Estimates for ideal, clean interfaces

Formula & Method & Work of separation (WoS) [J/m2] \\
\hline
LaAsTe (001)/ZnSe (100) interface & surrogate r2SCAN+rVV10 & 0.83 \\
Mo2N (100)/Ta3B2 (100) interface & surrogate r2SCAN+rVV10 & 4.41 \\
Ta (110)/CuAl2 (211) interface & surrogate r2SCAN+rVV10 & 4.07 \\
Co2FeSi (110)/YPt2 (100) interface & surrogate r2SCAN+rVV10 & 3.52 \\